The numbers that follow are not calculations or measurements: all are machine-learned estimates of what the specified method would give. Some random noise has been added.

ML-predicted r2SCAN predicts the separation energy per unit area (after relaxation, impurity kept on the side that minimizes the energy) for the Mo(110)/tetragonal zirconia-type ZrO2(001) junction incorporating 8.9 atoms of Cl per square nanometre (remark: not checked against measurements) to be 0.1 J/m².
Property: film-substrate work of separation (including relaxation, with the impurity remaining on the surface where it is more stable); system: Nb(110) deposited over Al at an areal density of 12.0 nm^-2 on Ta-ended Ta2B(001) (CuAl2 structure) (remark: not checked against measurements); ML-predicted r2SCAN value: about 3.64 J/m².
This section concerns Ir(001) deposited over F at a dose of 5.8e14 cm^-2 on zabuyelite-type Li2CO3(001) (remark: not checked against measurements), whose relaxed separation work (lower of the values for leaving the impurity on the film or on the substrate) in ML-predicted r2SCAN is 0.2 J/m².
The ML-predicted HSE06 number for the pair binding energy of Te on the As sublattice immediately neighbouring an extra Zn atom between lattice sites in In0.5Ga0.5As, with In and Ga in alternate (001) planes (the real alloy is mostly random) (remark: all defects neutral) is 0.4 eV.
Entry for rock salt-type HfC(001) coated with Cd(0001), with Al at an areal density of 12.1 nm^-2 at the boundary (remark: this method has passed no lab check, and failed one on pairs that react): ML-predicted r2SCAN+rVV10 relaxed separation energy per unit area = 1.5 J/m².
For reference, the ML-predicted HSE06 pair binding strength (energy by which the neutral pair lies below its separate neutral constituents) for a pair of adjacent defects in InP (F-43m) comprising a single P vacancy and one O atom in an interstitial position is about 2.9 eV.
[ML-predicted r2SCAN+rVV10] The relaxed work of separation (impurity left on the energetically preferred surface) for B-ended aluminium diboride-type ScB2(11-21) coated with Sn(100), with 10.5 atoms of C per square nanometre at the boundary (remark: this method has passed no lab check, and failed one on pairs that react) is 0.5 J/m2.
The ML-predicted r2SCAN number for the interfacial segregation energy of the Sb_Si substitutional defect at the boundary between Si(001) and a film of ScCu (relaxed from COD 1523972) (remark: an idealized interface) is -0.7 eV.
Applied to a pair of adjacent defects in BN (F-43m) comprising F occupying one N site and substitutional F on the N site, ML-predicted HSE06 gives the binding energy (drop in energy from two distant neutral defects to one neutral pair) as about 1.31 eV.
[ML-predicted r2SCAN] The segregation energy (negative when the best interface site is more stable than a site inside the semiconductor) for the O_i defect placed at the Ni2Ga3-on-Si(110) interface (remark: an idealized interface) is -0.8 eV.
